Surrogate-model predictions

Q: What does ML-r²SCAN+rVV10 give for HfO2 (010) (Pbca)/PbSe (111)?
A: The work of separation is 0.54 J/m².